compound  space group  functional  plasma frequency [eV]
GdSc2Ga4  I4/mmm, No. 139  ML-r2SCAN  3.70
TiNb6Pt  P-1, No. 2  ML-r2SCAN  4.26
La2PdGa3Al4  P-4m2, No. 115  ML-r2SCAN  3.23
Ni3Te4  C2/m, No. 12  ML-r2SCAN  4.10
Ta2Zn2FeCo  Cmcm, No. 63  ML-r2SCAN  2.40
La6CoIrMg2  I4/mmm  ML-r2SCAN  2.92
Ga5Ni35Sb32F8  C2/m, No. 12  ML-r²SCAN+rVV10  2.14
LuHf4TaGe4  P4/m  ML-r2SCAN  3.04
Ce2Ir3Si5  Ibam  ML-r2SCAN  1.62
La2Pd9Ag  P63/mmc, No. 194  ML-r2SCAN  2.92
Ni3Ge4Ir  R3, No. 146  ML-r2SCAN  3.25
Y2Pt5Au5  C2/c, No. 15  ML-r2SCAN  3.50
Ti2IrB  Cmcm, No. 63  ML-r2SCAN  3.18
VCrSi4  P2, No. 3  ML-r2SCAN  1.76
Ca3CuGe3Sn2  P-62m, No. 189  ML-r2SCAN  4.30
CaHfAsP  R3m, No. 160  ML-r2SCAN  2.07
Ba3Hg10In  Immm, No. 71  ML-r2SCAN  3.29
Ca7Pd3  P63mc, No. 186  ML-r2SCAN  2.29
OsFeIr2  P4/mmm, No. 123  ML-r2SCAN  4.72
Sr3Au2Ge4  C2/m, No. 12  ML-r2SCAN  3.15
Ti4Al6Ag5Pd10Au15  Pmmm  ML-r2SCAN  3.43
HfTi3Ni22Sb4  Cmc21, No. 36  ML-r²SCAN+rVV10  1.78
Sc3Ni4Ge4  Immm, No. 71  ML-r2SCAN  2.90
TaNbVW  F-43m, No. 216  ML-r2SCAN  5.01
Cr2Cd2NiPd2Rh  I41md, No. 109  ML-r2SCAN  2.84
Hf4TaZn5Co2Si8Rh12  P-4m2, No. 115  ML-r2SCAN  2.72
KDy6CuO2  C2/m, No. 12  ML-r²SCAN+U  1.81
Co5InSe  P4/mmm, No. 123  ML-r2SCAN  3.11
SrPd2Sb2  P4/mmm, No. 123  ML-r2SCAN  4.52
Zr2TiMnIr2Pt2  Immm, No. 71  ML-r2SCAN  3.53
MnIn6Ni3Pt2  C2/m  ML-r2SCAN  4.64
BaHfRh2N2  P-4m2, No. 115  ML-r2SCAN  4.82